Within ML-r²SCAN+U, CsZrV3Ge2O11 (P21) is found to have a mean phonon frequency of 374 1/cm.

Ag2CdSiSe4 (I-42m) was studied in ML-r²SCAN+rVV10, where its mean phonon frequency equals 149 1/cm.